{"formula": "amorphous Mg71Ba29 oxide", "xc": "ML-r2SCAN", "remark": "a learned potential made the glass", "static relative permittivity": 12.9}
{"formula": "amorphous Si64Al31Ti5 oxide", "xc": "ML-r2SCAN", "remark": "a learned potential made the glass", "static relative permittivity": 5.06}
{"formula": "a-Si₂₅.₈Ga₉.₁O₆₅.₂", "xc": "ML-r2SCAN", "remark": "a learned potential made the glass", "static relative permittivity": 4.90}
{"formula": "amorphous Si43B20Ta19P18 oxide", "xc": "ML-r2SCAN", "remark": "a learned potential made the glass", "static relative permittivity": 5.72}
{"formula": "a-Si₂₀.₈B₁₂.₄Sr₃.₃O₆₃.₅", "xc": "ML-r2SCAN", "remark": "a learned potential made the glass", "static relative permittivity": 4.67}
{"formula": "amorphous Zr51Fe49 oxide", "xc": "ML-r2SCAN", "remark": "a learned potential made the glass", "static relative permittivity": 20.4}
{"formula": "a-SiB:H (41 at.% Si, 44 at.% B and 15 at.% H, 2.183 g/cc)", "xc": "ML-r2SCAN", "remark": "a learned potential made the glass", "static relative permittivity": 17.4}
{"formula": "SiO2-ZrO2-La2O3 glass (39.2 mol% ZrO2 and 5.8 mol% La2O3, balance SiO2)", "xc": "ML-r2SCAN", "remark": "a learned potential made the glass", "static relative permittivity": 11.1}
{"formula": "a-ZrSe (atomic ratio Zr:Se = 15:85)", "xc": "ML-r2SCAN", "remark": "a learned potential made the glass", "static relative permittivity": 11.6}
{"formula": "a-Sc₁₃.₉W₈.₇La₇Al₅.₂O₆₅.₂", "xc": "ML-r2SCAN", "remark": "a learned potential made the glass", "static relative permittivity": 17.3}
{"formula": "a-In₂₀.₄Ga₁₁.₉W₄.₈O₆₂.₉", "xc": "ML-r2SCAN", "remark": "a learned potential made the glass", "static relative permittivity": 15.0}
{"formula": "amorphous Zr oxynitride with 34% N", "xc": "ML-r2SCAN", "remark": "a learned potential made the glass", "static relative permittivity": 28.4}